Machine-learning estimates, not calculations

Crystal  Theory  Work of separation [J/m²]
film of hexagonal MoC(10$\bar{1}$1) on CsCl-type NdCd(100)  ML-predicted r2SCAN+rVV10  3.4
film of cubic PtSn$_{2}$(111) on bcc W(110)  ML-predicted r2SCAN+rVV10  2.5